fcc Pd(110)/tetragonal V₃B₂(100) junction by ML-r2SCAN+rVV10 (remark: this method failed a lab check) => work per unit area to separate the interface into two free surfaces 5.5 J m⁻²
CaTa₂O₆ [P4₂/mnm], tungsten dopant on a tantalum site (W(Ta)) by ML-hybrid DFT (HSE06) (remark: further charges may be stable) => acceptor ionization energy (0/−) 4.0 eV